Typical value at room temperature, ML-estimated bulk modulus of the gold palladium telluride Au<sub>0.45</sub>Pd<sub>0.55</sub>Te<sub>2</sub>: 59 GPa